Estimates, from a fitted model

# ML-estimated band gap [eV]; ML-estimated thermal conductivity [W/(m K)]
BaLaBSe4 is 2.6 0.9
SnS4W is 1.3 2.9
Ba1.16Ti0.84N2 is 1.7 3.9
NaBi2O4Cl is 2.8 1.4
Ca0.95Sr0.05In2O4 is 3.9 4.2
H2HfF6 is 9.8 2.6
NaTlTe2 (space group I-4m2, tetragonal) is 0.59 1.5
SrFe2TeBr8 is 2.4 0.60
Mn0.5Ba0.5Y2Se4 is 1.7 0.9
K0.12Cs1.88NaInBr6 is 3.5 0.52
Bi3AgTe5 is 0.15 0.8
HoMn0.4Ni0.6O3 is 1.6 2.5
Sr2MgMoSe6 is 1.1 0.79
Cs3Nb2SbSe11 (space group Cc, monoclinic) is 1.4 0.49
SrSe0.4Te0.6 is 3.5 3.8
Cu3LiZr2O6 is 3.3 3.1
SrZn2N1.97As0.03 is 1.5 6.3
LaHSe is 2.2 3.1
Cu2SbAsS4 is 1.5 1.3
LiSrF3 is 11.0 3.5
Cr4(SO)3 is 1.5 5.9
Sr(YO3)2 is 4.5 3.2
CuSb0.95In0.05Se2 (space group I-42d, tetragonal) is 1.0 1.4
Na3In0.14B6.86O12 is 4.3 3.0
Eu2MnC2S6O (space group P-421m, tetragonal) is 2.4 1.5
Cd0.08Hg0.92Ga4As4S is 1.2 2.7
K0.1Cs1.9NbNaS4 (space group Fddd, orthorhombic) is 3.1 0.75
SiAg2HgS4 is 2.2 0.40
Pb0.3Zn0.7O (space group P63mc) is 2.8 2.8
Mg0.99Hg0.01Te is 3.4 5.4
Rb0.8K0.2O2 is 1.9 0.9
Li5CsTe3 (space group P42/mnm, tetragonal) is 3.0 1.6